Throughout this document, values are a machine-learned model's estimates of what the named functional would produce, not calculations or measurements. Some random noise has been added.

Within ML-r²SCAN, the relaxed work of adhesion for the W(110)/C-terminated W2C(110) interface with N at an areal density of 4.4 nm^-2 (remark: not checked against measurements) comes to 2.74 J m⁻².
The ML-HSE result for the Eb for neutral defects (energy released on pairing) of a defect pair of Se at a substitutional site and interstitial Fe in germanium is 1.43 eV.
The interfacial work of separation for the Sb(0001)/Sc2O3(110) stack with 5.1 Si atoms per square nanometre between the layers (remark: this method failed a lab check: a work of adhesion's change between two substrates), according to ML-r2SCAN+rVV10, is about 0.6 J m⁻².
Property: relaxed separation work; system: a layer of Os(0001) on a substrate of B-terminated TiB2(0001) with F at an areal density of 7.2 nm^-2 sandwiched between them (remark: not checked against measurements); ML-r²SCAN value: 0.7 J m⁻².
The ML-HSE functional places the interstitial trapping energy (energy before capture minus energy after, neutral charge states throughout) for a cluster of four Ga substituted next to a vacancy in diamond cubic Si (Fd-3m) after capturing the Na_i defect at 2.0 eV.
We consider a fluorine-on-tellurium substitution neighboring a nitrogen-on-tellurium substitution in zinc-blende ZnTe, for which the ML-HSE E_bind for neutral pair from neutral constituents (energy released on pairing) is 2.1 eV.
For the relaxed interfacial work of separation of La(111) in contact with TaB(111) across an interface containing N at 9.8 atoms per nm² (remark: not checked against measurements), ML-r²SCAN yields 2.2 J m⁻².
Using ML-r²SCAN, we find that the segregation energy (final minus initial energy as the dopant leaves the semiconductor interior for the best interface site) for ErSi on Si(110) with interstitial Ta at the interface (remark: an idealized interface) is -1.41 eV.
